Machine-learning estimates, not calculations

We ran surrogate r2SCAN+rVV10 on Pb(111)/AlN(11−20) (wurtzite structure) (remark: this method failed its lab check) and found that its ideal work of separation is 0.7 J m⁻².

When Cmc21 Sr2Nb2O7(010) on I-42d AgGaS2(101) is calculated with surrogate r2SCAN+rVV10, the ideal work of separation is 0.4 J m⁻².

When Fd-3m YIr2(100) on P-4m2 Ga2AsP(001) [zincblende (100)] is calculated with surrogate r2SCAN+rVV10 (remark: this method failed a lab check: work of separation), the ideal work of separation is 3.4 J m⁻².

We ran surrogate r2SCAN+rVV10 on Po(100) (Pm-3m) on Sr3GeO(010) (Pnma) (remark: this method failed a lab check: work of separation) and found that its ideal work of separation is 1 J m⁻².